| Formula | Space group | Method | Ionization potential (IP) [eV] |
|---|---|---|---|
| BEuGeO5(530) | I4, No. 79 | ML-r²SCAN+rVV10 | 6.94 |
| BaCaO6PdTi(110) | F-43m, No. 216 | ML-r²SCAN | 6.10 |